non-crystalline Ta$_2$O$_5$-SiO$_2$-TiO$_2$ (34.4 mol% TiO$_2$ and 22.7 mol% Ta$_2$O$_5$, balance SiO$_2$) by ML-r2SCAN (remark: a learned potential made the glass) → per-atom formation energy -2.92 eV per atom